Estimates for ideal, clean interfaces

fluorite-type dysprosium dihydride (110)/triclinic In₄Sn₃O₁₂(001) by ML-estimated r2SCAN+rVV10 (remark: this method failed a lab check: work of separation) => work of separation (WoS) 2.64 J/m2
P63/mcm Sc5Ge3(10-11) on P63/mcm Zr5Al3C(10-11) by ML-estimated r2SCAN+rVV10 => work of separation (WoS) 3.26 J/m2